Surrogate-model predictions

cubic ZnTe(111)A covered by zinc-blende BN(111)B | ML-predicted r²SCAN+rVV10 | work of separation 1.45 J/m²
D03-ordered Fe3Al(100) covered by hexagonal HfB2(11-20) | ML-predicted r²SCAN+rVV10 | work of separation 4.8 J/m²
monoclinic BiVO4(110) covered by orthorhombic Sr2Ge(001) | ML-predicted r²SCAN+rVV10 | work of separation 1.56 J/m²
monoclinic TaAs2(20-1) covered by cubic Co2MnGa(110) | ML-predicted r²SCAN+rVV10 | work of separation 2.77 J/m²